Compound  Symmetry  Functional  low-frequency dielectric constant
Al2 In1 O6 Sc1  Pmc2₁  ML-r2SCAN  18.3